- O5PTa (space group P4/n): ML-DD-r2SCANH with spin-orbit coupling predicted bandgap energy 6.6 eV
- C13H12N4O4 (space group P2_1): ML-HSE06 hybrid DFT predicted bandgap energy 3.0 eV
- phase III KNO3: ML-HSE06+D3 predicted bandgap energy 5.1 eV
- BaRb2Te4U (space group P2/m): ML-HSE06 hybrid DFT predicted bandgap energy 1.7 eV
- Li3SbSc2S6 (space group C2/m): ML-HSE06 hybrid DFT predicted bandgap energy 2.3 eV
- IrSbTi (space group F-43m): ML-G0W0 with spin-orbit coupling predicted bandgap energy 1.3 eV
- CaNa3Te7Y3 (space group R3m): ML-HSE06 hybrid DFT predicted bandgap energy 1.7 eV
- B6N6PbSb2Te (space group P3): ML-DD-r2SCANH predicted bandgap energy 1.3 eV
- NaBaYWO6 (space group Pc): ML-HSE06 hybrid DFT predicted bandgap energy 4.4 eV
- Na2TiO3 (space group Immm): ML-HSE06 hybrid DFT predicted bandgap energy 4.5 eV
- Bi2Sb2Se5Te (space group P-1): ML-HSE06 hybrid DFT predicted bandgap energy 0.9 eV
- NaTlHgF6 (space group P42nm): ML-HSE06 hybrid DFT predicted bandgap energy 3.6 eV
- Ca2Cd4Hf3P12Zr3 (space group Pc): ML-HSE06 hybrid DFT predicted bandgap energy 0.0 eV
- H20C24I3N8Cl (space group P-1): ML-HSE06 hybrid DFT predicted bandgap energy 2.6 eV
- BeSe2Zn (space group I-42d): ML-GW (G0W0 from r2SCAN) predicted bandgap energy 4.1 eV
- BaCa3O12Sc4 (space group P2_1/c): ML-GW (G0W0 from HSE06) predicted bandgap energy 5.4 eV